InF3 (Cmcm, #63), at 300 K by ML-r2SCAN -> heat-capacity-weighted anharmonic phonon linewidth as a percentage of frequency 4.45